MgSc2SnO6 in R-3, at 300 K by ML-r²SCAN => lattice thermal conductivity κ_pure of isotopically pure material 10 W m-1 K-1